InRhRuTi in P4/mmm, No. 123 was studied in ML-DFT-r2SCAN, where its colour CIELAB (L*) equals 78.6.
Within ML-DFT-r2SCAN, Sr5La5Co6P10Ru4 in P-3m1 is found to have a colour CIELAB (L*) of 72.7.
Within ML-DFT-r2SCAN, ZrAgGa in Imm2 is found to have a colour CIELAB (L*) of 74.2.
Hf2RhCu3 in P4mm was studied in ML-DFT-r2SCAN, where its colour CIELAB (L*) equals 73.8.